ML estimates for known or invented materials (not simulated directly):

We ran ML-r²SCAN+rVV10 with HSE06 band edges on I4/mcm Zr2Ni(110) on I-42m Ag2BaGeS4(100), fit 2 (remark: this method failed a lab check) and found that its electron barrier height is 0.80 eV.
We ran ML-r²SCAN+rVV10 with HSE06 band edges on an A15 Nb$_{3}$Te(100)/tetragonal Sr$_{2}$ZnN$_{2}$(001) stack (remark: this method failed a lab check) and found that its electron barrier height is 0.34 eV.
We ran ML-r²SCAN+rVV10 with HSE06 band edges on a δ-Ni$_{2}$Si(100)/orthorhombic Au$_{2}$O$_{3}$(010) stack, coincidence cell 2 (remark: this method failed a lab check) and found that its electron barrier height is 1.22 eV.
When a tetragonal Sn(110)/trigonal Ce$_{2}$N$_{2}$Se(01$\bar{1}$1) stack is calculated with ML-r²SCAN+rVV10 with HSE06 band edges (remark: this method failed a lab check), the electron barrier height is 0.57 eV.
We ran ML-r²SCAN+rVV10 with HSE06 band edges on a hexagonal Hf(10$\bar{1}$1)/hexagonal BeO(10$\bar{1}$0) stack (remark: this method failed a lab check) and found that its electron barrier height is 4.45 eV.
When a hexagonal Ru(0001)/orthorhombic Ca$_{2}$Si(001) stack is calculated with ML-r²SCAN+rVV10 with HSE06 band edges (remark: this method failed a lab check), the electron barrier height is 0.40 eV.
When Cmcm NbB(111) on P3121 GeO2(10-11) is calculated with ML-r²SCAN+rVV10 with HSE06 band edges (remark: this method failed a lab check), the electron barrier height is 0.67 eV.
When a rhombohedral Ti$_{8}$C$_{5}$(0001)/orthorhombic PtO$_{2}$(110) stack is calculated with ML-r²SCAN+rVV10 with HSE06 band edges (remark: this method failed a lab check), the electron barrier height is 1.00 eV.